Q: What does ML-r²SCAN with HSE06 band edges give for the Vac(In) defect in tetragonal ScInP₂ (P4̄m2, no. 115) (in the growth that favours it most) (remark: further charges may be stable)?
A: The formation energy (EF = Eg/2) is 3.19 eV.

Q: What does an ML model of the study of a defect (r²SCAN+rVV10, against HSE06's band edges, with one trapped carrier's self-interaction removed) give for the Vac(O) defect in triclinic W₄Cs₂O₁₃ (P1̄, no. 2) (remark: further charges may be stable)?
A: The defect formation energy E_f (EF at midgap, most favorable chemical potentials) is -0.91 eV.

Task: estimate the ML-r²SCAN with HSE06 band edges result for the Y(Ti) defect in monoclinic Ti₄Lu₂O₁₁ (C2/c, no. 15) (in the growth that favours it most) (remark: further charges may be stable).
Answer: formation energy (EF = Eg/2) 1.44 eV

Task: estimate the ML model of the study of a defect (r²SCAN, against HSE06's band edges) result for the Sb(Si) defect in monoclinic Y₂SiO₅ (YSO) (C2/c, no. 15) (remark: further charges may be stable).
Answer: defect formation energy E_f (EF at midgap, most favorable chemical potentials) 1.86 eV

Q: What does ML-r²SCAN with HSE06 band edges give for the In(Mg) defect in cubic MgIn₂Te₄ (magnesium indium telluride) (Fd3̄m, no. 227) (in the growth that favours it most) (remark: further charges may be stable)?
A: The formation energy (EF = Eg/2) is -0.40 eV.

Q: What does ML-r²SCAN+rVV10 with HSE06 band edges give for the F(Te) defect in tetragonal CdMgTe₂ (P4̄m2, no. 115) (in the growth that favours it most) (remark: further charges may be stable)?
A: The formation energy (EF = Eg/2) is 1.74 eV.

Q: What does ML-r²SCAN with HSE06 band edges give for the Ba(K) defect in orthorhombic ZnK₂Si (Cmcm, no. 63) (in the growth that favours it most) (remark: further charges may be stable)?
A: The formation energy (EF = Eg/2) is 0.18 eV.

Task: estimate the ML-r²SCAN with HSE06 band edges result for the Vac(Te) defect in trigonal AlScTeO₆ (P3̄1c, no. 163) (in the growth that favours it most) (remark: further charges may be stable).
Answer: formation energy (EF = Eg/2) 8.49 eV

Task: estimate the ML-r²SCAN with HSE06 band edges result for As vacancy in Cs2KRbCa12Si4As4 (P1) (in the growth that favours it most) (remark: further charges may be stable).
Answer: formation energy (EF = Eg/2) 0.98 eV

Q: What does ML-r²SCAN with HSE06 band edges give for the Fe(Zn) defect in monoclinic Zn₄Cu₂Sr₉O₁₄ (C2/m, no. 12) (in the growth that favours it most) (remark: further charges may be stable)?
A: The formation energy (EF = Eg/2) is 0.47 eV.

Q: What does ML-r²SCAN with HSE06 band edges give for the Vac(Mg) defect in monoclinic Cr₂MgSe₄ (C2/m, no. 12) (in the growth that favours it most) (remark: further charges may be stable)?
A: The formation energy (EF = Eg/2) is 0.43 eV.

Task: estimate the ML-r²SCAN with HSE06 band edges result for the Na(Ca) defect in takedaite (calcium orthoborate) (in the growth that favours it most) (remark: further charges may be stable).
Answer: formation energy (EF = Eg/2) -0.76 eV

Task: estimate the ML-r²SCAN with HSE06 band edges result for the N(O) defect in hexagonal CuAlO₂ (cuprous aluminate) (P6₃/mmc, no. 194) (in the growth that favours it most) (remark: further charges may be stable).
Answer: formation energy (EF = Eg/2) 3.32 eV

Q: What does ML-r²SCAN with HSE06 band edges give for Sb on S's site in K5SbS4 (Cmc21) (in the growth that favours it most) (remark: further charges may be stable)?
A: The formation energy (EF = Eg/2) is 1.52 eV.

Task: estimate the ML model of the study of a defect (r²SCAN+rVV10, against HSE06's band edges) result for the Na(Sr) defect in cubic SrS (strontium sulfide) (Fm3̄m, no. 225) (remark: further charges may be stable).
Answer: defect formation energy E_f (EF at midgap, most favorable chemical potentials) -0.09 eV

Task: estimate the ML-r²SCAN with HSE06 band edges result for the Vac(P) defect in hexagonal GaP (gallium phosphide) (P6₃mc, no. 186) (in the growth that favours it most) (remark: further charges may be stable).
Answer: formation energy (EF = Eg/2) 2.73 eV